At the ML-r2SCAN level, a (100)-oriented surface of LiCa4Ge4Rh4 [Imm2] shows a surface energy of 1.10 J m⁻².
At the ML-HSE06 + spin-orbit coupling level, In0.5Ga0.5As/In0.8125Ga0.1875As on GaAs(110) (remark: this method failed a lab check) shows a conduction band discontinuity ΔEc (positive if higher in In0.8125Ga0.1875As) of -0.19 eV.
According to an ML model of a dielectric-dependent hybrid + spin-orbit coupling, the β-AlIn0.25Ga0.75O3/β-Ga2O3 heterojunction on β-Al1.5Ga0.5O3(001) (remark: this method failed a lab check) has a conduction band discontinuity ΔEc (positive if higher in β-Ga2O3) of -0.53 eV.
At the ML-r2SCAN level, Y12TaTi3N16 (yttrium tantalum titanium nitride) [R3m] shows a ΔEf of -1.84 eV atom⁻¹.
According to ML-r2SCAN, a (001)-oriented surface of RbY2Au4 intermetallic [I4/mmm] has a surface energy of 0.24 J m⁻².
According to ML-HSE06, CsPr2Cl6 (cesium praseodymium chloride) [P-31m] (remark: 4f levels left out) has a predicted band gap of 0.07 eV.
At the ML-r2SCAN+rVV10 level, a cubic PdAs2(100)/tetragonal Sr3Ti2O7(001) junction (remark: this method failed a lab check) shows a work of separation (WoS) of 0.69 J m⁻².
According to ML-r2SCAN with HSE06 band edges, the point defect Tb_Zn in ordered ZnSiSb0.5As1.5 [C2] (optimal growth conditions for forming the defect) (remark: further charges may be stable) has a defect formation enthalpy with the Fermi energy at midgap of 2.51 eV.
At the ML-r2SCAN with HSE06 band edges level, InAlP2(001) contacted by V3Rh (remark: this method failed a lab check) shows a ΦBn of 1.06 eV.
According to ML-r2SCAN+rVV10, an orthorhombic CaAg(010)/monoclinic Nb2Se(100) junction (remark: this method failed a lab check) has a work of separation (WoS) of 1.41 J m⁻².
At the ML-r2SCAN level, melt-quenched amorphous 56TiO2·44BaO (remark: a learned potential made the glass) shows a zero-frequency dielectric constant of 16.7.
At the ML-r2SCAN level, Si as a dilute alloying solute in bcc palladium shows a ΔH_sol (elemental solute reference) of -1.90 eV.
According to an ML model of a dielectric-dependent hybrid + spin-orbit coupling, the BaZrO3/Sr0.5Pb0.5Zr0.25Hf0.75O3 heterojunction on KNbO3(001) (remark: this method failed a lab check) has a conduction band discontinuity ΔEc (positive if higher in Sr0.5Pb0.5Zr0.25Hf0.75O3) of -0.19 eV.
At the ML-r2SCAN level, PdCu on diamond(001) shows an interfacial energy of 4.18 J m⁻².
At the ML-r2SCAN with hybrid band edges level, SnO2 deposited on 4H-SiC (remark: a learned potential made the glass; this method failed a lab check) shows an electron injection barrier of -1.85 eV.
According to ML-r2SCAN, Zr6InTe2 (zirconium indium telluride) [P-62m] has a Drude plasma frequency of 2.06 eV.
According to ML-r2SCAN with HSE06 band edges, the point defect V_In in NaBe2In3F8 (sodium beryllium indium fluoride) [P-3m1] (optimal growth conditions for forming the defect) (remark: further charges may be stable) has a defect formation enthalpy with the Fermi energy at midgap of 0.11 eV.
According to ML-r2SCAN, a-Fe61Si16B23 (remark: a learned potential made the glass) has a density of 6.66 g/cm³.
According to ML-r2SCAN, melt-quenched amorphous Si0.79Ta0.13Mg0.08O1.013N0.648 (remark: a learned potential made the glass) has a predicted band gap (tail states included) of 2.49 eV.
At the ML-r2SCAN level, ZrNi4P3 (zirconium nickel phosphide) [Pnma] shows a shear modulus of 77 GPa.
At the ML-r2SCANh level, KGeOF3 [Pm] (remark: without LO-TO splitting) shows a highest optical phonon frequency at Γ of 825 cm⁻¹.
At the ML-r2SCAN+rVV10 level, a (023)-oriented surface of SrAuBi2 intermetallic [Cmcm] shows a surface energy of 0.54 J m⁻².
According to ML-r2SCAN, a (30-1)-oriented surface of Fe7Ni3 intermetallic [C2/m] has a work function of 4.77 eV.
At the ML-r2SCAN level, Ti2Fe2Ir2GaAl [R-3m] shows a bulk modulus K of 233 GPa.